Machine-learning estimates, not calculations

Compound	Symmetry	System	Theory	Remark	Result
β-Ga2O3	C2/m	Sn on Ga's site next to interstitial Ni	ML-HSE06 hybrid DFT	-	binding energy Eb (energy released on pairing) for Sn_Ga• + Niᵢ× -> (Sn_Ga-Niᵢ)• 0.08 eV
c-Si	-	Kᵢ–Kᵢ complex	ML-predicted HSE06 hybrid DFT	-	binding energy Eb (energy released on pairing) for p-type limit, EF = Ev -0.25 eV
HfO2	Pca21	Sc on Hf's site next to interstitial vanadium (V, which isn't a vacancy)	ML-estimated HSE06 hybrid DFT	-	binding energy Eb (energy released on pairing) for neutral defects 4 eV
diamond-cubic Ge	-	Au_Ge–Mg_Ge complex	estimated HSE06 hybrid DFT	-	binding energy Eb (energy released on pairing) for Au_Ge′ + Mg_Ge′′ -> (Au_Ge-Mg_Ge)′′′ 0.3 eV
rock salt MgO	-	V_Mg–V_O complex	ML-HSE06 hybrid DFT	-	binding energy Eb (energy released on pairing) for V_Mg′′ + V_O× -> (V_Mg-V_O)′′ 0.02 eV
θ-Al2O3	C2/m	Ga on O's site next to interstitial Na	estimated HSE06 hybrid DFT	shallow levels aren't counted	trap level Et − Ev (4+/6+) 0.82 eV
hexagonal La₂O₃	-	Al_La–Sb_La complex	ML-estimated HSE06 hybrid DFT	shallow levels aren't counted	trap level Et − Ev (3-/2-) 4.97 eV
c-In₂O₃	-	As_O–Ca_In complex	ML-predicted HSE06 hybrid DFT	shallow levels aren't counted	trap level Et − Ev (2+/4+) 1.58 eV
anatase TiO2	I41/amd	C on O's site next to Na on Ti's site	estimated HSE06 hybrid DFT	-	binding energy Eb (energy released on pairing) for C_O• + Na_Ti′′′ -> (C_O-Na_Ti)′′ 0.62 eV
ceria (CeO₂)	-	B_Ce–C_O complex	ML-estimated HSE06 hybrid DFT	shallow levels aren't counted	trap level Et − Ev (-/+) 2.91 eV
GaSb	F4̄3m	interstitial P diffusion, zinc-blende, q = 0	ML-estimated HSE06 hybrid DFT	-	migration barrier 0.56 eV
fluorite CaF₂	-	Be_Ca–Coᵢ complex	ML-HSE06 hybrid DFT	shallow levels aren't counted	trap level Et − Ev (3+/4+) 0.25 eV
alpha-quartz SiO₂	P3₂21	Ca_Si–Ge_Si complex	ML-estimated HSE06 hybrid DFT	-	binding energy Eb (energy released on pairing) for p-type limit, EF = Ev 0.32 eV
Cu2O	Pn-3m	La on Cu's site next to Sn on Cu's site	estimated HSE06 hybrid DFT	shallow levels aren't counted	trap level Et − Ev (+/2+) 0.81 eV
wurtzite AlN	P63mc	As on Al's site next to Zn on Al's site	surrogate HSE06 hybrid DFT	-	binding energy Eb (energy released on pairing) for As_Al•• + Zn_Al′ -> (As_Al-Zn_Al)• 1.19 eV
4H-SiC	-	C_Si–Clᵢ complex	surrogate HSE06 hybrid DFT	-	binding energy Eb (energy released on pairing) for neutral defects 1.86 eV
baddeleyite (ZrO₂)	-	K_Zr–Se_O complex	ML-estimated HSE06 hybrid DFT	-	binding energy Eb (energy released on pairing) for K_Zr′ + Se_O•• -> (K_Zr-Se_O)• 2.58 eV
2H-WSe₂	-	V_W–Crᵢ complex	ML-estimated HSE06 hybrid DFT	-	binding energy Eb (energy released on pairing) for V_W′ + Crᵢ• -> (V_W-Crᵢ)× 2.62 eV
zinc-blende ZnSe	F-43m	B on Zn's site next to Re on Zn's site	surrogate HSE06 hybrid DFT	shallow levels aren't counted	trap level Et − Ev (0/+) 1.96 eV
wurtzite GaN	P6₃mc	C_Ga–N_Ga complex	ML-estimated HSE06 hybrid DFT	-	binding energy Eb (energy released on pairing) for n-type limit, EF = Ec 2.26 eV
cubic diamond (C)	-	Bi_C–Hᵢ complex	ML-predicted HSE06 hybrid DFT	-	binding energy Eb (energy released on pairing) for Bi_C• + Hᵢ• -> (Bi_C-Hᵢ)•• -0.24 eV
InGaZnO4	P2/m	B migration by the interstitial mechanism, ordered crystalline, charge +1	ML-estimated HSE06 hybrid DFT	-	migration barrier 1.31 eV
ZrSiO₄	I4₁/amd	S_O–Sn_Zr complex	surrogate HSE06 hybrid DFT	shallow levels aren't counted	trap level Et − Ev (2+/4+) 0.84 eV
ZnS	F-43m	Al migration by the interstitial mechanism, zinc-blende, charge +1	surrogate HSE06 hybrid DFT	-	migration barrier 1.04 eV